ML-r2SCAN gives KPdO4 (space group I4/mcm) a minimum unscreened plasma energy over polarizations of 0.63 eV.